Estimates, from a fitted model

# ML-estimated lattice part of the thermal conductivity [W/(m K)]; ML-estimated linear thermal expansion coefficient [10⁻⁶/K]
LiAlS2, 11 9.0
EuMn2Bi2, 2.9 14.2
Te0.65Sb2Ge0.35Ru, 1.7 10.2
MoSI, 7.4 14.2
YAl2Ni, 6.9 12.8
Y2ZrS5, 2.0 13.1
Ba5Ga2Sb6, 0.78 15.5
Tb3In5Se12, 1.1 12.6
Im-3 Pr0.9Fe3.84Sb12Os0.16, 1.2 13.1
La2PIr9, 4.5 6.8
RbCu4P2, 1.7 24.6
CaErSb2Ni2, 2.5 13.7
CaBa2Bi2, 0.9 17.3
Ba3GaSb3, 0.8 15.8
Cu0.38Ag0.62InTe2, 1.7 7.9
Sr(BeAs)2, 11 11.3
Ba5Al2As6, 1.0 13.8
In0.34Sb1.66S3, 0.9 17.2
Pt0.995Rh0.005Ge2, 4.7 12.4
La0.89Cr3.5Ir0.5As12.02, 3.1 10.9
La6Ge17Pd6, 3.1 14.2
CrSi0.88Ni0.12, 6.9 11.6
BaCaZnP2, 2.1 13.4
OsGe0.1Sb1.9Te, 1.5 9.4
Cs4CdSn3Sb2P4, 0.74 19.5
MnPbS, 1.8 18.6
YbYMg4Bi2Sb2, 2.2 13.9
I-42d CuIn0.95Al0.05Se2, 4.0 8.5
ErTm2AlNiPt2, 3.0 11.8
SrCu2Se2, 1.5 16.5
Nd4Fe6O15, 4.3 8.5
MnTi(NiSb)2, 3.3 11.4